At the ML-HSE06+SOC level, the Ge/Si$_{1-x}$Ge$_x$ (x = 0.96875) heterojunction on a (001) In$_{0.555}$Ga$_{0.445}$As substrate (remark: this method failed a lab check) shows a valence-band offset (Ge minus Si$_{0.03125}$Ge$_{0.96875}$) of 0.02 eV.

According to ML-DFT (r2SCAN), the Ti$_2$RhBe (112) surface (P4/mmm, tetragonal) has a surface energy per unit area of 2.22 J m⁻².